Rough figures, taken from calculations and perturbed at random

Task: estimate the approximate r2SCAN result for nitrogen diffusing interstitially in rock-salt TaC.
Answer: migration energy (Em) for three-dimensional transport 1.12 eV

Task: estimate the approximate HSE06 result for a complex of interstitial carbon and substitutional gold in Si-I (remark: Au_Si–C_i(-1) can rearrange into a lower defect; Au_Si–C_i can rearrange into a lower defect).
Answer: (0/-1) CTL above the VBM 0.59 eV

Task: estimate the approximate HSE06 result for a complex of interstitial hydrogen and chlorine substituting for carbon in 4H-SiC (P63mc).
Answer: (+2/+1) CTL above the VBM 2.05 eV

Q: What does approximate r2SCAN give for Si migration by the interstitial mechanism in BN (F-43m) (zinc-blende, charge +2)?
A: The migration energy (Em) for three-dimensional transport is 4.75 eV.

Q: What does approximate HSE06 give for a complex of interstitial hydrogen and a tin-site vacancy in cassiterite (SnO2) (remark: v_Sn–H_i(+1) can rearrange into a lower defect; the host may rearrange around v_Sn–H_i(+1); v_Sn–H_i can rearrange into a lower defect; v_Sn(0) can rearrange into a lower defect; the host may rearrange around v_Sn(0); v_Sn can rearrange into a lower defect)?
A: The binding energy (isolated defects minus complex) for V_{Sn}⁰ + H_{i}⁺¹ ⇌ (V_{Sn}-H_{i})⁺¹ is 1.88 eV.

Task: estimate the approximate HSE06 result for a complex of tin substituting for hafnium and barium substituting for hafnium in m-HfO2 (remark: the host may rearrange around Ba_Hf–Sn_Hf(0); the host may rearrange around Ba_Hf(0)).
Answer: binding energy (isolated defects minus complex) for neutral defects 0.72 eV

Q: What does approximate HSE06 give for a complex of nitrogen substituting for oxygen and fluorine substituting for oxygen in θ-Al2O3 (C2/m)?
A: The (+1/0) CTL above the VBM is 1.99 eV.

Task: estimate the approximate HSE06 result for a complex of fluorine substituting for nitrogen and arsenic substituting for nitrogen in wurtzite GaN.
Answer: binding energy (isolated defects minus complex) for As_{N}⁰ + F_{N}⁰ ⇌ (As_{N}-F_{N})⁰ 1.15 eV

Task: estimate the approximate HSE06 result for a complex of hafnium substituting for zirconium and germanium substituting for zirconium in m-ZrO2.
Answer: (+1/0) CTL below the CBM 4.77 eV

Task: estimate the approximate HSE06 result for Cl on Se's site next to interstitial H in zinc-blende ZnSe (F-43m) (remark: Cl_Se–H_i(+2) is lower with its parts further apart).
Answer: (+2/0) CTL above the VBM 0.91 eV

Task: estimate the approximate HSE06 result for a complex of zirconium substituting for silicon and carbon substituting for oxygen in low quartz (SiO2) (remark: C_O–Zr_Si(+2) may not be converged).
Answer: binding energy (isolated defects minus complex) for C_{O}⁺² + Zr_{Si}⁰ ⇌ (C_{O}-Zr_{Si})⁺² 0.92 eV

Q: What does approximate HSE06 give for a complex of magnesium substituting for indium and aluminum substituting for indium in c-In2O3 (remark: the host may rearrange around Al_In–Mg_In(+1))?
A: The (+1/0) CTL below the CBM is 1.98 eV.

Q: What does approximate r2SCAN give for calcium diffusing interstitially in β-Ga2O3 (2+ charge state)?
A: The migration barrier height along [0 1 0] is 0.67 eV.

Task: estimate the approximate HSE06 result for a complex of interstitial lithium and sodium substituting for zinc in B4 ZnO (remark: a level of Na_Zn may be missing).
Answer: binding energy (isolated defects minus complex) for Na_{Zn}⁻¹ + Li_{i}⁺¹ ⇌ (Na_{Zn}-Li_{i})⁰ 0.49 eV

Task: estimate the approximate HSE06 result for N on Ge's site next to Sn on Ge's site in diamond-cubic Ge (Fd-3m).
Answer: binding energy (isolated defects minus complex) for N_{Ge}⁺¹ + Sn_{Ge}⁰ ⇌ (N_{Ge}-Sn_{Ge})⁺¹ 0.25 eV

Task: estimate the approximate HSE06 result for the yttrium–vacancy pair moving on the boron sublattice in zinc-blende BAs (3- charge state) (remark: In r2SCAN the search met a form with two or more host atoms on other elements' sites, 1.8 eV under the path's top).
Answer: migration energy (Em) for three-dimensional transport 3.45 eV

Q: What does approximate HSE06 give for a complex of an oxygen-site vacancy and yttrium substituting for zirconium in monoclinic ZrHfO4 (Pc) (alloy in an ordered configuration)?
A: The (0/-1) CTL above the VBM is 4.74 eV.

Q: What does approximate HSE06 give for a complex of a native oxygen interstitial and silicon substituting for lanthanum in A-type La2O3?
A: The binding energy (isolated defects minus complex) for neutral defects is 2.5 eV.

Task: estimate the approximate HSE06 result for Be on C's site next to a vacancy of C in C (Fd-3m).
Answer: binding energy (isolated defects minus complex) for Be_{C}⁻² + V_{C}⁰ ⇌ (Be_{C}-V_{C})⁻² 3.96 eV

Task: estimate the approximate HSE06 result for a complex of phosphorus substituting for silicon and nitrogen substituting for oxygen in zircon (ZrSiO4) (remark: the host may rearrange around N_O–P_Si(+3)).
Answer: (+3/+2) CTL above the VBM 0.14 eV